Machine-learning estimates, not calculations

Calculations on LaFeO3(100) deposited on Sr3V2O8(01-12) with ML-predicted r²SCAN+rVV10 yield an interfacial work of separation of 1.46 J m-2.
Calculations on Ni(001) in contact with BaO-terminated BaTiO3(001) (cubic perovskite type) with ML-predicted r²SCAN+rVV10 (remark: this method failed a lab check: a work of adhesion's change between two substrates) yield an interfacial work of separation of 0.77 J m-2.
With ML-predicted r²SCAN+rVV10, we obtain for Er2O2Se(01-11) deposited on Rb2HgO2(001) an interfacial work of separation of 0.26 J m-2.
Calculations on R-3m B13C2(01-15) on P4/nmm PrOI(001) with ML-predicted r²SCAN+rVV10 (remark: this method failed a lab check: work of separation) yield an interfacial work of separation of 0.37 J m-2.
Calculations on Ti5Si4(100) deposited on KN3(100) with ML-predicted r²SCAN+rVV10 (remark: this method failed a lab check: work of separation) yield an interfacial work of separation of 1.09 J m-2.
With ML-predicted r²SCAN+rVV10, we obtain for Fe3Al(100) deposited on NiGe(001) an interfacial work of separation of 3.63 J m-2.
With ML-predicted r²SCAN+rVV10, we obtain for Cr(110) in contact with MgF2(110) (rutile type) (remark: this method failed a lab check: a work of adhesion's change between two substrates) an interfacial work of separation of 0.84 J m-2.
With ML-predicted r²SCAN+rVV10, we obtain for Nb3Pt(100) deposited on Ti3O(10-11) an interfacial work of separation of 4.43 J m-2.